Learned estimates of DFT results for real and hypothetical materials.

ML-r²SCAN+rVV10 gives the Pt3Sn(111)/InTaO4(−111) interface (remark: this method failed a lab check) an interfacial work of separation of 1.18 J m⁻².

ML-r²SCAN+rVV10 gives the Pb(001)/Li2O(111) interface (remark: this method failed a lab check) an interfacial work of separation of 0.33 J m⁻².

ML-r²SCAN+rVV10 predicts that W(110) on La2O3(0001) (A-type sesquioxide structure) (remark: this method failed a lab check) has an interfacial work of separation of 1.62 J m⁻².

ML-r²SCAN+rVV10 predicts that the Re(0001)/TiN(001) interface (remark: this method failed a lab check) has an interfacial work of separation of 2.77 J m⁻².

ML-r²SCAN+rVV10 gives the Rh(111)/corundum-type Ga2O3(01−12) interface (remark: this method failed a lab check) an interfacial work of separation of 1.87 J m⁻².

ML-r²SCAN+rVV10 predicts that Mo(110) on LaScO3(100) (orthorhombic perovskite structure) (remark: this method failed a lab check) has an interfacial work of separation of 1.97 J m⁻².

ML-r²SCAN+rVV10 gives Ta(110) on Li3PO4(110) (lithiophosphate structure) (remark: this method failed a lab check) an interfacial work of separation of 0.74 J m⁻².

ML-r²SCAN+rVV10 predicts that the Cr(110)/TeO2(101) interface (remark: this method failed a lab check) has an interfacial work of separation of 3.04 J m⁻².

ML-r²SCAN+rVV10 gives the Cr(110)/BeO(10−10) interface (remark: this method failed a lab check) an interfacial work of separation of 1.05 J m⁻².

ML-r²SCAN+rVV10 gives the Sn(100)/PtCoO2(11−20) interface (remark: this method failed a lab check) an interfacial work of separation of 1.75 J m⁻².

ML-r²SCAN+rVV10 predicts that the Rh(111)/S-terminated Ti2SC(0001) interface (remark: this method failed a lab check) has an interfacial work of separation of 2.45 J m⁻².

ML-r²SCAN+rVV10 predicts that Cd(0001) on Li2SiO3(100) (lithium metasilicate structure) (remark: this method failed a lab check) has an interfacial work of separation of 0.37 J m⁻².